# Learned estimates of DFT results for known or invented materials

When the (0001) face of GaScTe2 (#166) is calculated with ML-RPBE, the RPBE ΔE_ads(*O) is 0.50 eV.
We ran ML-r²SCAN+rVV10 on VTa2N5 (#194) and found that its compression modulus is 250 GPa.
We ran ML-DD-r²SCANH with spin-orbit coupling on CdZnBe6Se8 (#186) and found that its estimated band gap is 3.86 eV.
When TiCoRbS3 (#11) is calculated with ML-r2SCAN, the conduction-band effective mass is 1.29 m_0.
We ran ML-RPBE on the (1 1 2) face of GaHfRh2 (#139) and found that its RPBE ΔE_ads(*H) is -0.40 eV.
We ran an ML model of a dielectric-dependent hybrid+SOC on the β-Al1.5In0.25Ga0.25O3/β-Al1.25In0.5Ga0.25O3 heterojunction on a (−201) β-In0.25Ga1.75O3 substrate (remark: this method failed a lab check) and found that its conduction band offset ΔEc (positive if lower in the first layer) is -0.28 eV.
When the (1 1 0) face of Hg2Zn7Sb2As2O19 (#15) (from the bulk band edges) is calculated with ML-HSE06, the ionization potential is 7.69 eV.
We ran ML-r²SCAN with hybrid band edges on an a-Y0.7Hf0.3S1.2N0.3/GaN stack (remark: a learned potential made the glass; this method failed a lab check) and found that its electron barrier height is 0.85 eV.
We ran ML-r²SCAN+rVV10 on double-layer Bi2Te3 (remark: this method failed a lab check) and found that its separation work is 0.301 J/m2.
We ran ML-r²SCAN+rVV10 on amorphous Fe66Zr34 oxynitride with 79% N (remark: a learned potential made the glass) and found that its Young's modulus E is 139 GPa.
When the ZnxMg1−xSe (x = 0.4375)/GaAs1−xSbx (x = 0.9375) heterojunction on a (001) InP substrate is calculated with ML-HSE06+SOC (remark: this method failed a lab check), the valence band offset ΔEv (positive if lower in the second layer) is -2.16 eV.
When Ga3In2As5 (#150) is calculated with ML-HSE06 with spin-orbit coupling, the estimated band gap is 0.57 eV.
We ran ML-r2SCAN on SrUO4 (Pbcm) (at 300 K) and found that its isotopically pure lattice thermal conductivity is 3.12 W/m-K.
We ran ML-r2SCAN on the (0 1 0) face of Al5Rh3Ba2 (#72) and found that its E_surf is 0.88 J/m2.
We ran ML-HSE06 on P (#6) and found that its high-frequency dielectric constant ε∞ is 7.58.
When the (3 1 -3) face of Pb3Ni5 (#15) is calculated with ML-r2SCAN, the work function is 4.17 eV.